These calculated values have been blurred a little, so none is exact.

For the S-decorated Mo Σ5(310) grain boundary (one S atom in each of interstitial voids 1 and 3), approximate r2SCAN (Ansatz, on a learned potential's structure, coarse mesh) gives the E<sub>seg</sub> per defect as -2.56 eV.
Approximate DFT (r2SCAN) | vacancy-assisted diffusion of substitutional In on Ta sites in tantalum(III) nitride (P-6m2, WC-type) | migration barrier within the (0 0 1) plane | about 3.56 eV
With approximate hybrid DFT (HSE06), the migration barrier within the (0 0 1) plane for K hopping between interstitial positions in tungsten(IV) sulfide (P6<sub>3</sub>/mmc, bulk 2H, charge state +1) (remark: r2SCAN's barrier changed by -0.36 eV from the smaller supercell to the larger, so it may not be converged in the cell's size) is about 1.34 eV.
At the approximate r2SCAN+rVV10 level, the W<sub>sep</sub> for PdCoO<sub>2</sub>(01-12) grown on MgGeP<sub>2</sub>(101) (remark: this method failed a lab check: work of separation) is 1.88 J m-2.
The approximate hybrid DFT (HSE06) prediction for the bulk-to-interface segregation energy ΔE<sub>seg</sub> (Al<sub>0.25</sub>Ga<sub>0.75</sub>N bulk reference) of the Al<sub>0.25</sub>Ga<sub>0.75</sub>N/GaN(0001) heterostructure with an interfacial N atom replaced by Te (2.85·10¹⁴ at./cm²) is -0.23 eV.
Here the segregation energy at the most favourable site for magnesium in titanium at 900 K is given by approximate DFT (r2SCAN) as -0.02 eV.
The approximate DFT (r2SCAN) result for the activation energy for diffusion of Ge migration by the vacancy mechanism in W (Im-3m, bcc, on W's site, paired with a vacancy of W) is 5.32 eV.
Within the approximate DFT (r2SCAN) approximation, the bulk-to-interface segregation energy ΔE<sub>seg</sub> (Si<sub>0.5</sub>Ge<sub>0.5</sub> bulk reference) for antimony substituted for germanium or silicon at the interface of Si<sub>0.5</sub>Ge<sub>0.5</sub> grown on Si(110) (0.6·10¹⁴ at./cm²) (remark: the alloy is an ordered stand-in) takes the value 0.0 eV.
Approximate hybrid DFT (HSE06) predicts the pairing energy (positive if bound) for E<sub>F</sub> = E<sub>v</sub> + E<sub>g</sub>/2 for a sulfur divacancy (Va<sub>S</sub>–Va<sub>S</sub>) in molybdenite (moly disulfide) (P6<sub>3</sub>/mmc) to be about -0.36 eV.
Going by approximate DFT (r2SCAN), the [0 0 1] migration barrier for Cl migration by the interstitial mechanism in Si2N2O (Cmc21, orthorhombic, charge +1) should be 0.82 eV.
With the approximate r2SCAN+rVV10 with HSE06 band edges functional, the ΔE<sub>v</sub> (NdRhO<sub>3</sub> relative to LuNiSb) for a film of NdRhO<sub>3</sub>(100) on LuNiSb(110) (remark: 4f levels left out) works out to about -1.0 eV.
The pairing energy (positive if bound) for neutral pair from neutral constituents for an interstitial H atom neighboring a Be substitutional on Ga (H<sub>i</sub>–Be<sub>Ga</sub>) in zincblende gallium monoarsenide, according to approximate hybrid DFT (HSE06), is 1.80 eV.
Next is Sn solute in hcp Co at 700 K, where approximate DFT (r2SCAN) puts the intergranular segregation free energy at -0.4 eV.
The approximate r2SCAN+rVV10 with HSE06 band edges number for the ΔE<sub>v</sub> (GeH relative to MoTe<sub>2</sub>) of a vertical MoTe<sub>2</sub>/GeH heterostructure of monolayers (remark: this method failed a lab check: barrier for holes) is -0.14 eV.
In approximate r2SCAN+rVV10 with HSE06 band edges, the n-SBH associated with IrGe<sub>4</sub>(10-10) on Y<sub>3</sub>TaO<sub>7</sub>(110) (remark: this method failed a lab check: a barrier's change between two metals on one substrate) is about 1.52 eV.
